These calculated values have been blurred a little, so none is exact.

The predicted metastable (0/+1) donor level below the conduction band for the (Cd_Ga–Ga_i) defect complex in wurtzite gallium nitride (P63mc), using approximate HSE, is 0.71 eV.
Density functional theory with approximate r²SCAN puts the energy change on moving the impurity from bulk silicon to the interface for N replacing Ge or Si at the interface between Si0.75Ge0.25 and the Si(001) substrate (1.69×10¹⁴ cm⁻²) (remark: another sort of site lies lower; the alloy is an ordered stand-in; a nearly equal site gives another shift) at -0.1 eV.
Q: What is the approximate HSE binding energy of the complex (energy cost of separating the pair) for neutral pair from neutral constituents for As on Si's site next to O on C's site in 4H-SiC (P63mc)? A: about 2.3 eV.
Estimated segregation energy with respect to a bulk site for C_Ge at the a-Ti0.50(Si,Ge)0.50/Si0.5Ge0.5 contact (plane 2, site 5, 3 Ge + 1 Si neighbours, wide sample 9) (approximate HSE06 (VASP, unrelaxed)): 0.5 eV.
For diffusion of the S_O-v_O complex in gallium oxide (Ga2O3) (C2/m, β-phase, doubly positive), approximate HSE gives the migration energy barrier along the [0 1 0] direction as about 2.3 eV.
Result for the (Sb_Ge–H_i) defect complex in α-germanium, approximate HSE level, binding energy of the complex (energy cost of separating the pair) for neutral pair from neutral constituents: 1.44 eV.
For the CBO (top layer − the bottom layer) of 1L-BiTeCl/1L-MoS2, approximate r2SCAN+rVV10 with HSE06 band edges yields about -0.72 eV.
Q: What is the approximate r2SCAN+rVV10 with HSE06 band edges CBO (film − the substrate) for IrF3(01-12)/trigonal SiO2(10-10)? A: about -1.34 eV.
We consider the (Ge_Y–H_i) defect complex in cubic yttrium oxide, for which the approximate HSE metastable (-3/-2) triple acceptor level below the conduction band is about 0.37 eV.
The approximate r2SCAN+rVV10 with HSE06 band edges functional places the VBO (bottom layer − the top layer) for 1L-PtSTe/1L-PtS2 (remark: this method failed a lab check: barrier for holes) at about -1.07 eV.
The table lists the approximate r2SCAN with HSE06 band edges p-type SBH for Si(001) contacted by Lu3Si5, with interfacial As (remark: this method failed its lab check) as about 0.95 eV.
The short answer is that the approximate r²SCAN migration barrier ΔEm in all three dimensions (upper limit) for Pd migration by the interstitial mechanism in TiO2 (P42/mnm, rutile, charge +2) is about 1.29 eV.
For the (O_Se–Re_W) defect complex in 2H-tungsten diselenide (remark: the donor level of Re_W is probably too deep), we find the approximate HSE binding energy of the complex (energy cost of separating the pair) for neutral pair from neutral constituents to be 0.13 eV.
